Learned estimates of DFT results for materials that may not exist.

* Fr$_4$K$_4$MgZnBi$_4$ (#166): ML-HSE predicted band gap 0.9 eV
* C6H16Ag2Br4N2 (P21/c): ML-HSE predicted band gap 4.2 eV
* La2Hf2O7 (Fd-3m): ML-DD-r²SCANH predicted band gap 7.0 eV
* Ca$_3$SF$_3$ (#148): ML-HSEsol predicted band gap 1.9 eV
* KYCuO3 (Cmcm): an ML model of an optimally tuned hybrid with spin-orbit coupling predicted band gap 4.0 eV
* MnZrSnSe3 (Cmcm): ML-HSE predicted band gap 0.0 eV
* KNaIn$_2$S$_4$ (#166): ML-HSE predicted band gap 2.9 eV
* Tl$_3$BiSb$_2$Te$_6$ (#167): ML-DD-r²SCANH with spin-orbit coupling predicted band gap 0.3 eV
* AgBe2AlSe4 (R-3m): ML-GW (G0W0@HSE06) predicted band gap 2.5 eV
* NaLuOSe (P21): ML-HSE predicted band gap 3.7 eV
* PbSiO$_3$ (#221): ML-HSE predicted band gap 2.5 eV
* MgCdZn$_2$Be$_4$Te$_8$ (#81): ML-DD-RSH-CAM with spin-orbit coupling predicted band gap 2.8 eV
* K$_6$Ca$_3$VSe$_6$O$_{25}$ (#166): ML-HSE predicted band gap 3.5 eV
* CaZn(TeO3)2 (P21/c): ML-DD-RSH-CAM with spin-orbit coupling predicted band gap 6.0 eV
* LiSb(AsO$_4$)$_2$ (#148): ML-DD-r²SCANH with spin-orbit coupling predicted band gap 6.1 eV
* SrBeAsF (P4/nmm): ML-HSE predicted band gap 1.9 eV
* C$_5$H$_7$Cl$_3$N$_2$O (#14): ML-HSE predicted band gap 4.0 eV
* Li$_2$BeZrS$_4$ (#82): ML-G0W0 with spin-orbit coupling predicted band gap 3.9 eV
* Sc$_4$Ru$_3$Ga (#229): ML-HSE predicted band gap 0.0 eV
* Na$_7$Cu$_7$Hg$_7$MoI$_{31}$ (#16): ML-HSE predicted band gap 1.4 eV
* Ca$_3$ZnCd$_2$Bi$_{12}$ (#5): ML-HSE predicted band gap 0.0 eV
* Ba$_4$PbO$_6$ (#167): ML-HSE predicted band gap 3.2 eV
* Sr4MgSi2N6 (Fddd): ML-HSE predicted band gap 3.0 eV
* NiCo2RhO6 (R3): ML-HSE predicted band gap 0.3 eV